# Learned estimates of DFT results for known or invented materials (not simulated directly)

formula & space group & theory & hydrostatic bulk modulus [GPa] \\
\hline
hexagonal Y$_{5}$Ca$_{3}$ & P6$_{3}$/mcm, #193 & ML-r2SCAN meta-GGA & 27 \\